Surrogate-model predictions for known or invented materials (not simulated directly)

* (203)-oriented La₂BiO₂ surface in Ibam: ML-r2SCAN specific surface energy 0.70 J/m²
* ZrRh₃/Si(001) metal-semiconductor junction, with Se segregation: ML-r2SCAN specific interfacial energy -0.89 J/m²
* (110)-oriented PtSTe surface in P2₁3: ML-r2SCAN specific surface energy 0.41 J/m²
* Na₂Mn₃(P₂O₇)₂ in P1̄: ML-r²SCAN+U and HSE06 high-frequency relative permittivity 2.67
* Cd2Zr7O16 in R-3, Cd and Zr on each other's sites, charge: 0: ML-r2SCAN antisite pair formation energy (nearby sites) 0.98 eV
* LaOS in Cmce: ML-HSE06 predicted bandgap 2.43 eV
* Pnma CaTiO3(100) on Cmcm CaAg(001): ML-r²SCAN+rVV10 (remark: this method failed a lab check) separation work 1.51 J/m²
* (010)-oriented WRe₃N surface in Pnnm: ML-r2SCAN E_vac − EF 4.96 eV
* SbSnO₃ in P3̄1m, paired Sn-on-Sb and Sb-on-Sn antisites, charge: 0: ML-r²SCAN+rVV10 antisite pair formation energy (nearby sites) 1.00 eV
* Ba₄Rh₂CuZn in P6̄m2: ML-r²SCAN+rVV10, quasi-harmonic to first order r²SCAN orientation-averaged coefficient of linear thermal expansion at 300 K 16.0 ppm/K
* Ca16Bi31SbO64 in Cm: ML-r²SCAN+rVV10 predicted bandgap 1.82 eV
* Rb2CeBr6 in Fm-3m: ML-r²SCAN+rVV10 rigidity modulus 6.9 GPa
* NaNbO₃/SrHfO₃ interface on a (001) SrTiO₃ substrate: an ML model of a dielectric-dependent hybrid + spin-orbit coupling (remark: this method failed a lab check) VBM of NaNbO₃ relative to SrHfO₃ 0.28 eV
* (201)-oriented Sc₂Pd₂Al surface in P4/mbm: ML-r2SCAN ΔE_ads(OH) at the r²SCAN level -2.14 eV
* Sm₃Ti₃GaFe₆ in Pmm2: ML-r2SCAN incompressibility 82 GPa
* film of Sr₃Sn₂O₇(100) on ZrSiO₄(110): ML-r²SCAN+rVV10 with HSE06 band edges VBM of Sr₃Sn₂O₇ relative to ZrSiO₄ 1.24 eV